Surrogate-model predictions

crystal & theory & remark & W_sep [J/m²] \\
\hline
P213 PdGa(110) on P-3m1 Ti2O(0001) & estimated r2SCAN+rVV10 & - & 3.9 \\
Fm-3m NaBr(100) on Fd-3m Ge(111) & estimated r2SCAN+rVV10 & - & 0.3 \\
cubic SrMg(111) deposited on tetragonal Pd4S(001) & estimated r2SCAN+rVV10 & - & 3.4 \\
pyrite-type PdAs2(100) deposited on cubic SrZrO3(100) & estimated r2SCAN+rVV10 & this method failed a lab check: work of separation & 0.9 \\
TaN(11-20) (P-6m2) deposited on hexagonal NbN(10-11) & estimated r2SCAN+rVV10 & - & 4.1 \\
monoclinic As2Te3(100) deposited on palmierite-type Ba3V2O8(0001) & estimated r2SCAN+rVV10 & - & 0.2 \\
tetragonal TiAl(101) deposited on C15 YNi2(111) & estimated r2SCAN+rVV10 & - & 3.2 \\
tetragonal NbPd3(001) deposited on cubic LaRh2(111) & estimated r2SCAN+rVV10 & - & 3.4 \\